formula & symmetry & system & functional & remark & result \\
\hline
Li$_{2}$Pt$_{12}$Co$_{5}$ & R$\bar{3}$m & - & ML-r2SCAN meta-GGA & - & spin polarization ratio at the Fermi energy (absolute value) 13.6 % \\
Lu10Ag2Sn2Te17Se3 & P21/c & - & ML-r2SCAN+rVV10 & - & spin-orbit-corrected formation energy per atom -1.23 eV/atom \\
Rb4KF5 & I4/m & - & ML-HSE06 hybrid DFT & - & predicted lowest direct bandgap 7.88 eV \\
ordered Rb$_{0.75}$Na$_{0.25}$Br & Cmmm & - & ML-r2SCAN+rVV10 & - & predicted lowest direct bandgap 4.70 eV \\
Y2TbAu2As4 & C2/m & neutral Tb vacancy & ML-DFT-LDA & 4f moments left out & vacancy-induced Δμ$_{tot}$ -0.004 μB \\
Hf$_{3}$Ti$_{4}$Mn$_{3}$As$_{2}$P$_{5}$ & P3m1 & - & ML-r2SCAN meta-GGA & - & reflectivity at the dip 44.1 % \\
(130)-oriented ZnPtO$_{3}$ surface & Cmcm & - & ML-r2SCAN meta-GGA & - & directionally averaged tensile surface stress 2.80 N/m \\
Y$_{3}$Zr$_{6}$Ni$_{2}$Au$_{4}$ & P$\bar{6}$m2 & - & ML-r2SCAN meta-GGA & - & highest plasma frequency ω$_{p}$ in any direction 2.80 eV \\
Ti$_{5}$VPt$_{4}$ & P4/mmm & - & ML-r2SCAN meta-GGA & - & J$_{s}$ 0.014 T \\
Au2S3 & Fdd2 & - & ML-r2SCAN+rVV10 & - & predicted lowest direct bandgap 1.33 eV \\
CuCo$_{2}$Ga$_{3}$(PO$_{4}$)$_{6}$ & R3 & - & ML-r2SCAN+U & - & energy separation to the next conduction band of the same spin 0.03 eV \\
Y$_{2}$Cu$_{5}$Ir$_{3}$S$_{11}$ & R3m & - & ML-r2SCAN meta-GGA & - & net magnetic moment μ 0.000 Bohr magnetons per atom \\
GaTeCl & Pmn21 & - & ML-r2SCAN+rVV10 shifted to the HSE06 gap & - & refractive index for 589 nm light polarised parallel to the c-axis 2.55 \\
Pd8W & I4/mmm & - & ML-r2SCAN meta-GGA & - & reflectance (λ = 633 nm) 69.7 % \\
V2FeAg2 & C2/m & - & ML-r2SCAN meta-GGA & - & spin-orbit-corrected formation energy per atom 0.13 eV/atom \\
RbAg$_{5}$Se$_{3}$ & P4/nbm & - & ML-r2SCAN meta-GGA & - & universal elastic anisotropy index 0.67 \\
ZrNi$_{3}$Ge$_{2}$O$_{9}$ & R$\bar{3}$ & - & ML-r2SCAN+U+rVV10 & - & maximum local magnetic moment 1.67 μB \\
Eu$_{2}$Ni$_{4}$PdP$_{3}$ & P$\bar{4}$m2 & - & ML-r2SCAN meta-GGA & - & 66 component of the elastic stiffness tensor in Voigt notation 39.8 GPa \\
Ba$_{14}$Sn$_{2}$B$_{12}$Se$_{9}$S$_{27}$ & Pmn2$_{1}$ & - & ML-HSE06 hybrid DFT & - & α$_{el}$ 85 Å³ per formula unit \\
Ba3PbPt2O9 & P63/mmc & - & ML-r2SCAN+U and PBEsol+U & - & band center of the strongest IR absorption 590 cm⁻¹ \\
KAl$_{3}$O$_{5}$ & C2/c & - & ML-r2SCAN meta-GGA & - & highest zone-centre LO frequency 1001 cm⁻¹ \\
BaPt2Ga2 & Fddd & - & ML-r2SCAN meta-GGA & - & DOS(E$_{F}$) 0.309 per eV per atom \\
Pd2FePt4Si3 & P-4m2 & - & ML-r2SCAN meta-GGA & - & fractional change in magnetic moment per fractional change in volume 0.46 \\
Ba$_{6}$Hg$_{3}$Sb$_{2}$Ru$_{2}$ & R$\bar{3}$m & - & ML-r2SCAN meta-GGA & - & 11 component of the elastic stiffness tensor in Voigt notation 56 GPa \\
BaGaSiH & P3m1 & - & ML-r2SCAN meta-GGA & - & predicted direct-gap volume deformation potential a$_{V}$ -2.02 eV \\
chalcopyrite AgInTe$_{2}$ & - & F dopant on a Te site, under the most favorable growth conditions for the defect & ML-r2SCAN+rVV10 with HSE06 band edges & further charges may be stable & energy of formation for net charge 0 with the electron chemical potential at the VBM 1.95 eV \\
Zr$_{2}$CoNi$_{9}$ & P4$_{1}$2$_{1}$2 & - & ML-r2SCAN meta-GGA & - & reflectance (λ = 633 nm) 63.0 % \\
C$_{10}$H$_{9}$Cl$_{3}$IO$_{4}$S$_{4}$ & P$\bar{1}$ & - & ML-r2SCAN+rVV10 & - & mass per unit volume 2.14 g/cm^3 \\
SrOsTeO6 & P312 & - & ML-HSE06 hybrid DFT & - & volume 14.7 Å³/atom \\
Y9Zr3Cu4Pd6 & Amm2 & - & ML-r2SCAN meta-GGA & - & imaginary part of the dielectric constant due to interband transitions at 1.25 eV 28.6 \\
VCo$_{47}$Al$_{16}$ & Fmm2 & - & ML-r2SCAN meta-GGA & - & spin polarization ratio at the Fermi energy (absolute value) 46.6 % \\
Mg$_{3}$Rh$_{4}$ & R$\bar{3}$ & - & ML-r2SCAN meta-GGA & - & Fermi velocity v$_{F}$ (rms) 2.61 ×10⁵ m/s \\